PbHfO₃/CaHfₓTi₁₋ₓO₃ (x = 0.25) heterojunction grown on SrHf₀.₂₅Ti₀.₇₅O₃(001)
functional: an ML model of a dielectric-dependent hybrid + spin-orbit coupling
remark: this method failed a lab check
hole barrier from the first layer into the second: 0.98 eV

β-(AlₓGa₁₋ₓ)₂O₃ (x = 0.25)/β-AlₓIn₁₋ₓGaO₃ (x = 0.5) heterojunction grown on β-Al₁.₂₅In₀.₅Ga₀.₂₅O₃(2̄01)
functional: an ML model of a dielectric-dependent hybrid + spin-orbit coupling
remark: this method failed a lab check
hole barrier from the first layer into the second: -0.37 eV

β-(AlₓGa₁₋ₓ)₂O₃ (x = 0.375)/β-Al₀.₇₅In₀.₅Ga₀.₇₅O₃ heterojunction grown on β-Al₀.₂₅In₀.₂₅Ga₁.₅O₃(010)
functional: an ML model of a dielectric-dependent hybrid + spin-orbit coupling
remark: this method failed a lab check
hole barrier from the first layer into the second: 0.01 eV

BiScO3/LaLuO3 on LaLuO3(001)
functional: an ML model of a dielectric-dependent hybrid + spin-orbit coupling
remark: this method failed a lab check
hole barrier from the first layer into the second: 0.37 eV

Ca0.5Pb0.5GeO3/BaTiO3 on Ca0.5Pb0.5HfO3(001)
functional: an ML model of a dielectric-dependent hybrid + spin-orbit coupling
remark: this method failed a lab check
hole barrier from the first layer into the second: 0.60 eV

β-AlₓIn₁₋ₓGaO₃ (x = 0.5)/β-Al₁.₅In₀.₂₅Ga₀.₂₅O₃ heterojunction grown on β-Al₀.₅Ga₁.₅O₃(010)
functional: an ML model of a dielectric-dependent hybrid + spin-orbit coupling
remark: this method failed a lab check
hole barrier from the first layer into the second: 0.45 eV

β-Al₀.₇₅In₀.₅Ga₀.₇₅O₃/β-(InₓGa₁₋ₓ)₂O₃ (x = 0.125) heterojunction grown on β-Al₀.₂₅In₀.₂₅Ga₁.₅O₃(010)
functional: an ML model of a dielectric-dependent hybrid + spin-orbit coupling
remark: this method failed a lab check
hole barrier from the first layer into the second: 0.06 eV

LaScO₃/KNbₓSb₁₋ₓO₃ (x = 0.5) heterojunction grown on SrTiO₃(001)
functional: an ML model of a dielectric-dependent hybrid + spin-orbit coupling
remark: this method failed a lab check
hole barrier from the first layer into the second: 0.53 eV

LaGaₓSc₁₋ₓO₃ (x = 0.75)/KTaₓNb₁₋ₓO₃ (x = 0.5) heterojunction grown on KTa₀.₂₅Nb₀.₇₅O₃(001)
functional: an ML model of a dielectric-dependent hybrid + spin-orbit coupling
remark: this method failed a lab check
hole barrier from the first layer into the second: -0.02 eV

KₓAg₁₋ₓTaO₃ (x = 0.5)/LaGaₓIn₁₋ₓO₃ (x = 0.5) heterojunction grown on CaHfO₃(001)
functional: an ML model of a dielectric-dependent hybrid + spin-orbit coupling
remark: this method failed a lab check
hole barrier from the first layer into the second: 0.26 eV

SrZrₓSn₁₋ₓO₃ (x = 0.25)/LaₓY₁₋ₓLuO₃ (x = 0.5) heterojunction grown on PbZrO₃(001)
functional: an ML model of a dielectric-dependent hybrid + spin-orbit coupling
remark: this method failed a lab check
hole barrier from the first layer into the second: -0.99 eV

β-Al1.25Ga0.75O3/β-Al0.25In0.25Ga1.5O3 on β-Ga2O3(010)
functional: an ML model of a dielectric-dependent hybrid + spin-orbit coupling
remark: this method failed a lab check
hole barrier from the first layer into the second: -0.07 eV

β-(InₓGa₁₋ₓ)₂O₃ (x = 0.125)/β-AlGaO₃ heterojunction grown on β-AlIn₀.₅Ga₀.₅O₃(001)
functional: an ML model of a dielectric-dependent hybrid + spin-orbit coupling
remark: this method failed a lab check
hole barrier from the first layer into the second: 0.07 eV

β-AlInₓGa₁₋ₓO₃ (x = 0.25)/β-Al₀.₅In₀.₂₅Ga₁.₂₅O₃ heterojunction grown on β-Al₀.₇₅In₀.₂₅GaO₃(001)
functional: an ML model of a dielectric-dependent hybrid + spin-orbit coupling
remark: this method failed a lab check
hole barrier from the first layer into the second: -0.20 eV

K0.5Ag0.5TaO3/AgSbO3 on KTaO3(001)
functional: an ML model of a dielectric-dependent hybrid + spin-orbit coupling
remark: this method failed a lab check
hole barrier from the first layer into the second: -0.51 eV

BaₓCa₁₋ₓSnO₃ (x = 0.5)/CaHfₓSn₁₋ₓO₃ (x = 0.25) heterojunction grown on LaAl₀.₇₅Sc₀.₂₅O₃(001)
functional: an ML model of a dielectric-dependent hybrid + spin-orbit coupling
remark: this method failed a lab check
hole barrier from the first layer into the second: -0.03 eV

β-AlGaO₃/β-(AlₓGa₁₋ₓ)₂O₃ (x = 0.75) heterojunction grown on β-Al₀.₂₅Ga₁.₇₅O₃(2̄01)
functional: an ML model of a dielectric-dependent hybrid + spin-orbit coupling
remark: this method failed a lab check
hole barrier from the first layer into the second: 0.19 eV

SrₓPb₁₋ₓSnO₃ (x = 0.5)/BaSnO₃ heterojunction grown on NdScO₃(001)
functional: an ML model of a dielectric-dependent hybrid + spin-orbit coupling
remark: this method failed a lab check
hole barrier from the first layer into the second: 1.10 eV

SrSnO₃/Ba₀.₅Ca₀.₅Sn₀.₇₅Ti₀.₂₅O₃ heterojunction grown on SrSnO₃(001)
functional: an ML model of a dielectric-dependent hybrid + spin-orbit coupling
remark: this method failed a lab check
hole barrier from the first layer into the second: -0.20 eV

PbSnO₃/Ba₀.₅Sr₀.₅Hf₀.₂₅Sn₀.₇₅O₃ heterojunction grown on BaTiO₃(001)
functional: an ML model of a dielectric-dependent hybrid + spin-orbit coupling
remark: this method failed a lab check
hole barrier from the first layer into the second: 1.11 eV

Na0.5Ag0.5TaO3/AgNb0.75Sb0.25O3 on Ba0.5Ca0.5TiO3(001)
functional: an ML model of a dielectric-dependent hybrid + spin-orbit coupling
remark: this method failed a lab check
hole barrier from the first layer into the second: -0.18 eV

LaGaO₃/KₓAg₁₋ₓTaO₃ (x = 0.5) heterojunction grown on KTaO₃(001)
functional: an ML model of a dielectric-dependent hybrid + spin-orbit coupling
remark: this method failed a lab check
hole barrier from the first layer into the second: -0.20 eV

LaInO3/BaZr0.75Ti0.25O3 on KTaO3(001)
functional: an ML model of a dielectric-dependent hybrid + spin-orbit coupling
remark: this method failed a lab check
hole barrier from the first layer into the second: 0.41 eV

BaZrₓTi₁₋ₓO₃ (x = 0.75)/YScO₃ heterojunction grown on Ba₀.₅Sr₀.₅Zr₀.₇₅Ti₀.₂₅O₃(001)
functional: an ML model of a dielectric-dependent hybrid + spin-orbit coupling
remark: this method failed a lab check
hole barrier from the first layer into the second: -0.21 eV